crystal, space group, case, method, remark, result
NiSi3 deposited on amorphous SiO2, -, -, ML-DFT-r2SCAN, a learned potential made the glass, unrelaxed work of separation 0.60 J/m²
K3O3PTe, #11, oxygen interstitial, ML-r2SCAN with HSE06 band edges, further charges may be stable, transition level above valence band (+1/0) 0.51 eV
hexagonal CuScO2 (10-10) grown on cubic Si (111), -, -, ML-r2SCAN+rVV10 with HSE06 band edges, -, valence offset (film less substrate) -1.54 eV
Ge5Sn5Y6Zr6, #38, -, ML-r2SCAN+rVV10, -, bulk modulus 97 GPa
AgF6Zr(102) surface, #132, from the bulk band edges, ML-DFT-HSE06, -, ionization potential 9.71 eV
RbKCaO2, I4mm, -, ML-DFT-HSE06, -, predicted band gap 3.53 eV
KO8Ta3, #15, oxygen vacancy, ML-r2SCAN with HSE06 band edges, further charges may be stable, transition level above valence band (+1/0) 4.00 eV
bilayer Bi4Te3S3, -, -, ML-r2SCAN+rVV10, this method failed a lab check, work of separation 0.283 J/m²